Estimates from a network trained on simulations for materials that may not exist (not first-principles results)

Task: estimate the ML-r²SCAN+rVV10 and r²SCAN result for BaPm<sub>2</sub>HfSb<sub>2</sub>O<sub>6</sub>F<sub>10</sub> (P2<sub>1</sub>/m).
Answer: hole polaron stabilization energy 386 meV

Q: What does ML-r2SCAN give for C<sub>12</sub>H<sub>18</sub> (P-1)?
A: The hole polaron stabilization energy is 112 meV.

Q: What does ML-r²SCAN+rVV10 and r²SCAN give for KSmCdS<sub>3</sub> (Cmcm)?
A: The hole polaron stabilization energy is 89 meV.

Q: What does ML-r²SCAN+rVV10 and r²SCAN give for CsYZnSe<sub>3</sub> (Cmcm)?
A: The hole polaron stabilization energy is 53 meV.

Task: estimate the ML-r²SCAN+rVV10 and r²SCAN result for KTbS<sub>2</sub> (R-3m).
Answer: hole polaron stabilization energy 82 meV

Task: estimate the ML-r2SCAN result for monoclinic KH<sub>2</sub>PO<sub>4</sub> (P2<sub>1</sub>).
Answer: hole polaron stabilization energy 493 meV

Task: estimate the ML-r2SCAN result for Ho2Cr2MoO11 (P1).
Answer: hole polaron stabilization energy 246 meV

Q: What does ML-r2SCAN give for Li<sub>4</sub>P<sub>2</sub>O<sub>7</sub> (C2/c)?
A: The hole polaron stabilization energy is 493 meV.

Q: What does ML-r2SCAN give for Ca<sub>5</sub>(PO<sub>4</sub>)<sub>3</sub>Cl (P6<sub>3</sub>/m)?
A: The hole polaron stabilization energy is 354 meV.

Q: What does ML-r²SCAN+rVV10 and r²SCAN give for SrLaAgS<sub>3</sub> (Cmcm)?
A: The hole polaron stabilization energy is 75 meV.

Task: estimate the ML-r²SCAN+rVV10 and r²SCAN result for Sr<sub>6</sub>ZrTe<sub>8</sub> (Fm-3m).
Answer: hole polaron stabilization energy 36 meV

Task: estimate the ML-r²SCAN+rVV10 and r²SCAN result for CsLaSeS (R3m).
Answer: hole polaron stabilization energy 85 meV

Q: What does ML-r2SCAN give for Mg2FeCuTe4Pb (C2/m)?
A: The hole polaron stabilization energy is 16.9 meV.

Q: What does ML-r2SCAN give for ordered KBa<sub>0.5</sub>Ca<sub>0.5</sub>Sb (P-1)?
A: The hole polaron stabilization energy is 52 meV.

Task: estimate the ML-r²SCAN+rVV10 and r²SCAN result for Ca(TeAg)<sub>2</sub> (P-3m1).
Answer: hole polaron stabilization energy 19.0 meV

Q: What does ML-r2SCAN give for KMgH<sub>2</sub>F (P2<sub>1</sub>/c)?
A: The hole polaron stabilization energy is 383 meV.

Q: What does ML-r²SCAN+rVV10 and r²SCAN give for BaIn<sub>2</sub>Se<sub>2</sub>S<sub>2</sub> (Cccm)?
A: The hole polaron stabilization energy is 52 meV.

Task: estimate the ML-r²SCAN+rVV10 and r²SCAN result for Ba2MgCaSe4 (P2/m).
Answer: hole polaron stabilization energy 62 meV

Q: What does ML-r2SCAN give for Al(OH)<sub>3</sub> (P2<sub>1</sub>/c)?
A: The hole polaron stabilization energy is 493 meV.

Task: estimate the ML-r²SCAN+rVV10 and r²SCAN result for BaAg<sub>2</sub>GeSe<sub>3</sub>S (P1).
Answer: hole polaron stabilization energy 21.5 meV

Task: estimate the ML-r2SCAN result for YTaO4 (I41/a).
Answer: hole polaron stabilization energy 298 meV

Task: estimate the ML-r2SCAN result for weberite-type Sm<sub>3</sub>TaO<sub>7</sub> (Cmcm).
Answer: hole polaron stabilization energy 273 meV

Task: estimate the ML-r2SCAN result for Cs<sub>6</sub>Rb<sub>3</sub>Ni<sub>3</sub>H<sub>5</sub>Cl<sub>10</sub> (Cmcm).
Answer: hole polaron stabilization energy 215 meV

Task: estimate the ML-r2SCAN result for As<sub>2</sub>MoO<sub>6</sub> (P4<sub>2</sub>/mnm).
Answer: hole polaron stabilization energy 134 meV